Surrogate-model predictions

According to estimated hybrid DFT (HSE06), the Na_{Hf}–Si_{Hf} center in monoclinic HfO₂ (space group P2₁/c) has an E_bind (Fermi level in the middle of the gap, > 0 is attractive) of 1.05 eV.
At the surrogate hybrid DFT (HSE06) level, the Mg_{Ga}–Clᵢ center in GaAs shows an E_bind ((Mg_{Ga}-Clᵢ)⁰ formed from Mg_{Ga}⁻ + Clᵢ⁺, > 0 is attractive) of 0.77 eV.
According to surrogate hybrid DFT (HSE06), As on Si's site next to interstitial Mn in diamond cubic Si (space group Fd-3m) has an E_bind ((As_{Si}-Mnᵢ)²⁺ formed from As_{Si}⁺ + Mnᵢ⁺, > 0 is attractive) of -0.3 eV.
At the ML-estimated hybrid DFT (HSE06) level, the Ga_{In}–Te_{O} center in bixbyite In₂O₃ shows an E_bind (neutral defects, > 0 is attractive) of 0.71 eV.